# Values estimated by a neural network for materials that may not exist (not first-principles results)

With ML-r2SCAN, we obtain for Sc4O4(BO3)Cl (space group P2_1/c, No. 14) an effective hole mass of 6.8 m₀.